| Crystal | Theory | Remark | Work of separation [J/m²] |
|---|---|---|---|
| trigonal BeF2(10-10) on an antiperovskite Ti3InN(110) substrate | ML-r2SCAN+rVV10 | this method failed a lab check | 2.19 |
| cubic LaSn3(110) on a monoclinic Zn3Mo2O9(001) substrate | ML-r2SCAN+rVV10 | this method failed a lab check | 1.16 |
| R-3 In6WO12(0001) on Cm AlGa3N4(010) [wurtzite (11-20)] | ML-r2SCAN+rVV10 | this method failed a lab check | 1.94 |
| hexagonal GaN(10-10) on a cubic SrS(100) substrate | ML-r2SCAN+rVV10 | this method failed a lab check | 0.84 |
| ε-Cu15Si4(110) on a rock-salt CdO(100) substrate, fit 2 | ML-r2SCAN+rVV10 | this method failed a lab check | 1.67 |
| cubic YSb(100) on a trigonal SrSb2O6(10-12) substrate | ML-r2SCAN+rVV10 | this method failed a lab check | 1.33 |
| P42/nmc Nb4O5(100) on Fm-3m CaSe(100) | ML-r2SCAN+rVV10 | this method failed a lab check | 1.30 |
| tetragonal GeO2(100) on a kesterite Cu2ZnSnS4(001) substrate, fit 2 | ML-r2SCAN+rVV10 | this method failed a lab check | 0.52 |
| orthorhombic ZrTe5(010) on a tetragonal TiAl3(001) substrate | ML-r2SCAN+rVV10 | this method failed a lab check | 1.37 |
| orthorhombic SrZnO2(001) on a rhombohedral Sb2Te3(0001) substrate | ML-r2SCAN+rVV10 | this method failed a lab check | 0.41 |
| monoclinic CaGa4O7(20-1) on a hexagonal ZnS(0001)A [4H polytype] substrate | ML-r2SCAN+rVV10 | this method failed a lab check | 1.39 |
| hexagonal BN(0001) on a cubic KMgF3(100) substrate | ML-r2SCAN+rVV10 | this method failed a lab check | 0.35 |
| cubic TiC(100) on a monoclinic BaBiO3(111) substrate | ML-r2SCAN+rVV10 | this method failed a lab check | 1.68 |
| rock-salt NdS(100) on a trigonal Sm2O2S(0001) substrate | ML-r2SCAN+rVV10 | this method failed a lab check | 0.84 |
| CsCl-type LiTl(100) on a cubic TiC(100) substrate | ML-r2SCAN+rVV10 | this method failed a lab check | 1.44 |
| Fm-3m CaF2(111) on I41/amd ZrSiO4(100) | ML-r2SCAN+rVV10 | this method failed a lab check | 1.18 |
| rhombohedral RbErO2(10-14) on an orthorhombic Sr3GeO(100) substrate | ML-r2SCAN+rVV10 | this method failed a lab check | 0.68 |
| hexagonal V2AlC(0001) on an orthorhombic AlInN2(010) [wurtzite (10-10)] substrate | ML-r2SCAN+rVV10 | this method failed a lab check | 3.61 |
| orthorhombic CaTiO3(010) on a rhombohedral SnSb2Te4(0001) substrate | ML-r2SCAN+rVV10 | this method failed a lab check | 0.38 |
| c-BN(110) on a rhombohedral Ba3Nb2O8(0001) substrate | ML-r2SCAN+rVV10 | this method failed a lab check | 0.42 |
| hexagonal TaSi2(10-10) on an orthorhombic Sb2S3(100) substrate | ML-r2SCAN+rVV10 | this method failed a lab check | 1.55 |
| hexagonal AuSn(10-11) on a chalcopyrite CuBS2(101) substrate | ML-r2SCAN+rVV10 | this method failed a lab check | 1.14 |
| cubic La(111) on a monoclinic Gd3BiO3(100) substrate | ML-r2SCAN+rVV10 | this method failed a lab check | 1.59 |
| monoclinic HfSe3(001) on a cubic AlP(100) substrate | ML-r2SCAN+rVV10 | this method failed a lab check | 0.53 |